Neural-network predictions for materials that may not exist (not simulated directly).

Q: What does ML-DFT (r2SCAN) give for the Ta3Bi/a-ZrO2 interface (remark: a learned potential made the glass; this method failed a lab check)?
A: The EWF is 4.11 eV.

Task: estimate the ML-r²SCAN+rVV10 with HSE06 band edges result for Cmcm MgTi2O5 (110) covered by Pna2_1 MgSiN2 (010).
Answer: valence-band edge of MgSiN2 above that of MgTi2O5 1.64 eV

Task: estimate the ML-HSE06 with spin–orbit coupling result for the HgMgTe (Hg content 50%)/CdHgTe (Cd content 75%) interface, (110) orientation, at the in-plane lattice constant of MgSe0.3125Te0.6875 (remark: this method failed a lab check).
Answer: valence-band edge of Hg0.5Mg0.5Te above that of Cd0.75Hg0.25Te -0.23 eV

Task: estimate the ML-DFT (r2SCAN) result for GeNbO4 (Pc, #7).
Answer: formation enthalpy -2.31 eV atom⁻¹

Task: estimate the ML-hybrid DFT (HSE06) result for C10H16F2N2O4 (P21/c).
Answer: estimated band gap 6.25 eV

Task: estimate the ML-DFT-PBEsol result for Hf7ZrCu4Ag4Bi28W28 (C2, #5).
Answer: formation enthalpy 0.07 eV atom⁻¹

Q: What does ML-DFT (r2SCAN) give for YPt2AlSi (P4/nmm, #129)?
A: The estimated band gap is 0.00 eV.

Q: What does ML-DFT (r2SCAN) give for AgScGeSe3 (R32, #155) (at 300 K)?
A: The isotope-pure lattice thermal conductivity (LTC) is 0.65 W/(m·K).

Task: estimate the ML-r²SCAN with HSE06 band edges result for ScAs in contact with ZnSe (001) (remark: this method failed a lab check).
Answer: E_c − E_F at the interface 0.94 eV

Q: What does ML-DFT (r2SCAN) give for the Zr3Mg/a-ZrO2 interface, with 2 interfacial O atoms per nm² (remark: a learned potential made the glass; this method failed a lab check)?
A: The EWF is 3.57 eV.

Task: estimate the ML-r²SCAN+rVV10 result for SiLuOx glass (Si:Lu = 72:28) (remark: a learned potential made the glass).
Answer: mass per unit volume 4.06 g/cm³

Q: What does ML-r²SCAN+rVV10 give for SiWZrOx glass (Si:W:Zr = 74:18:8) (remark: a learned potential made the glass)?
A: The formation energy per atom is -2.82 eV atom⁻¹.

Task: estimate the ML-r²SCAN+rVV10 result for the baddeleyite-type HfO2 (111)–Cu3Au (111) interface (remark: this method failed a lab check).
Answer: ideal work of separation (W_sep) 0.90 J m-2

Q: What does ML-DFT (r2SCAN) give for Ti2CuAu2 (I4/mmm, #139)?
A: The estimated band gap is 0.00 eV.

Q: What does ML-DFT (r2SCAN) give for amorphous SiO2/HfO2 with an oxide layer of 75% Al and 25% Mo (remark: a learned potential made the glass; this method failed a lab check; the HfO2 is largely crystalline)?
A: The threshold voltage shift is 0.130 V.

Q: What does ML-r²SCAN+rVV10 give for bilayer Pt2TlSe3 (remark: this method failed a lab check)?
A: The interfacial work of separation is 0.478 J m-2.

Task: estimate the ML-DFT (r2SCAN) result for a neutral O vacancy in Mg3Ta2O8 (Cmce, #64) (O-rich).
Answer: formation enthalpy 6.34 eV

Q: What does ML-r²SCAN+rVV10 give for As–Sb–Se–S glass (8 at.% As, 52 at.% Sb, 27 at.% Se and 13 at.% S) (remark: a learned potential made the glass)?
A: The mass per unit volume is 5.31 g/cm³.

Task: estimate the ML-hybrid DFT (HSE06) result for Nb3Cu2In3 (P-62m, #189).
Answer: estimated band gap 0.00 eV

Task: estimate the ML-DFT (r2SCAN) result for the dilute limit of Au doping in iridium (Fm-3m, #225).
Answer: enthalpy of solution from the pure element 1.44 eV

Q: What does ML-r²SCAN+rVV10 with HSE06 band edges give for P4/nmm SrTiN2 (001) covered by P6_3/mmc Li3P (0001)?
A: The valence-band edge of Li3P above that of SrTiN2 is 0.41 eV.

Q: What does ML-r²SCAN+rVV10 give for C5H4VO4 (P4_12_12, #92)?
A: The rigidity modulus is 12.9 GPa.

Q: What does ML-hybrid DFT (HSE06) give for magnesium selenide (P1, #1)?
A: The high-frequency dielectric constant is 4.19.

Q: What does ML-r²SCAN with HSE06 band edges give for CaMg2 on c-BN(001) (remark: this method failed a lab check)?
A: The E_c − E_F at the interface is 3.16 eV.